compound	method	remark	n-type SBH [eV]
MnP(001) [I4<sub>1</sub>md] on a RbN<sub>3</sub>(001) substrate	ML-r2SCAN+rVV10 with HSE06 band edges	this method failed a lab check	2.8
Pnma FeB(001) on C2/c LuNbO4(110)	ML-r2SCAN+rVV10 with HSE06 band edges	this method failed a lab check	1.7
ThN(111) on a Li<sub>2</sub>O(111) substrate	ML-r2SCAN+rVV10 with HSE06 band edges	this method failed a lab check	2.7
TaB<sub>2</sub>(10-12) on a Ca<sub>3</sub>VN<sub>3</sub>(010) substrate	ML-r2SCAN+rVV10 with HSE06 band edges	this method failed a lab check	0.5